Machine-learning estimates for real and hypothetical materials.

Q: What does ML-r2SCAN+rVV10 give for a BaGe(1 0 1) slab (I41/amd, tetragonal)?
A: The WF is 1.90 eV.

Q: What does ML-r²SCAN give for the (11-24) surface of BaF2 (P63/mmc)?
A: The IP is 6.73 eV.

Q: What does ML-r2SCAN+rVV10 and PBEsol+U give for Ga4Mn3Ge2Te3S9 (P-1, triclinic)?
A: The electronic dielectric constant is 8.0.

Q: What does ML-r²SCAN give for the Si (111)–YIn3 interface?
A: The γ_int is 0.57 J/m².

Task: estimate the ML-r2SCAN+rVV10 result for ordered ZnSe0.5S0.5 (P21/m, monoclinic).
Answer: m_e* 0.183 m_e

Q: What does ML-r²SCAN give for AgGe2BO6 (C2/c, monoclinic)?
A: The m_h* is 7.6 m_e.

Task: estimate the ML-HSE result for Sr3CaNi2O5S2 (I-4m2).
Answer: estimated bandgap 0.04 eV

Q: What does ML-r2SCAN+D4 give for an IrCs4O4(0 0 1) slab (C2/m, monoclinic)?
A: The IP is 1.59 eV.

Task: estimate the ML-r2SCAN+D3 result for amorphous Ge8As23S69 (remark: a learned potential made the glass).
Answer: E_form -0.09 eV/atom

Q: What does ML-r2SCAN+D4 give for CuSmSrS3 (Pnma, orthorhombic)?
A: The isotopically pure average lattice thermal conductivity at room temperature (r2SCAN, BTE) is 2.22 W/mK.

Task: estimate the ML-HSE result for C13H14BrN5 (P-1, triclinic).
Answer: estimated bandgap 3.87 eV

Task: estimate the ML-r²SCAN result for Mg3Sr3Si5GeN12 (Pnna, orthorhombic) (temperature: 300 K).
Answer: monoisotopic lattice thermal conductivity 5.4 W/mK

Q: What does ML-r²SCAN give for BaY6HfInCo3 (Pmm2)?
A: The bulk modulus is 42.0 GPa.

Task: estimate the ML-r2SCAN+rVV10 with HSE06 band edges result for P-3m1 SnSe2 (0001) deposited on Fd-3m Si (110), lattice match 2.
Answer: valence band offset ΔE_v (positive if lower in Si) -0.23 eV

Q: What does ML-r²SCAN give for Sc2Si10Ir3Ru5 (Pm, monoclinic)?
A: The direction-averaged coefficient of linear thermal expansion (CLTE) at room temperature is 7.0 10⁻⁶/K.

Q: What does ML-RPBE give for an ordered NiIn0.2Al0.8(0 0 1) slab (P4/mmm, tetragonal)?
A: The DFT (RPBE) adsorption energy for H* is -0.07 eV.

Q: What does ML-r2SCAN+rVV10 give for Cu (110)/monolayer phosphorene?
A: The W_ad (unrelaxed) is 1.67 J/m².

Q: What does ML-r2SCAN with HSE06 band edges give for the α-Ga2O3 (11-20)–TiIr3 interface (remark: this method failed a lab check)?
A: The electron injection barrier is 0.89 eV.

Q: What does ML-r²SCAN give for Ca4AsI5 (C2/m, monoclinic)?
A: The bulk modulus is 18.7 GPa.

Q: What does ML-r²SCAN give for amorphous Ta61Si33Mg6 oxynitride with 24% N (remark: a learned potential made the glass)?
A: The E_form is -2.40 eV/atom.

Q: What does ML-HSE06 with spin–orbit coupling give for the interface of In0.1875Al0.125Ga0.6875As with AlAsSb (12.5% Sb) grown on InP(001) (remark: this method failed a lab check)?
A: The valence band offset ΔE_v (positive if lower in AlAs0.875Sb0.125) is 0.30 eV.

Q: What does ML-HSE give for HoTaO4 (C2/c)?
A: The electronic dielectric constant is 4.09.

Task: estimate the ML-r²SCAN result for K2ZnC2O6 (R-3m, rhombohedral).
Answer: m_e* 0.68 m_e

Task: estimate the ML-HSE06 with spin–orbit coupling result for the interface of InAs with GaAsP (25% P) grown on InP(001) (remark: this method failed a lab check).
Answer: valence band offset ΔE_v (positive if lower in GaAs0.75P0.25) 0.03 eV

Q: What does ML-r²SCAN give for Li3Ac2Si9B44C (R-3m)?
A: The estimated bandgap is 1.24 eV.

Task: estimate the ML-r²SCAN result for Rb2Hf6O13 (C2/m) (at 300 K).
Answer: monoisotopic lattice thermal conductivity 4.8 W/mK

Q: What does ML-r²SCAN give for a Cu9Rh3Fe4(0 0 1) slab (P4/mmm, tetragonal)?
A: The surface energy per unit area is 1.88 J/m².

Task: estimate the ML-r2SCAN+rVV10 result for amorphous As31Sn29Si22In18 oxide (remark: a learned potential made the glass).
Answer: ρ 4.85 g/cm^3

Q: What does ML-r2SCAN+rVV10 give for GaIn2LaBr6 (R3, rhombohedral)?
A: The m_e* is 4.0 m_e.

Task: estimate the ML-r²SCAN result for PbHf2Sr (I4/mmm, tetragonal).
Answer: estimated bandgap 0.00 eV

Task: estimate the ML-r2SCAN with hybrid band edges result for GaN covered by a-Ho0.6Sc0.4O0.91N0.39 (remark: a learned potential made the glass; this method failed a lab check; 4f levels left out).
Answer: CBO (barrier for electrons) 1.00 eV

Q: What does ML-r2SCAN+rVV10 with HSE06 band edges give for F-43m ZnTe (110) deposited on P63/mmc BN (0001)?
A: The valence band offset ΔE_v (positive if lower in BN) is 1.37 eV.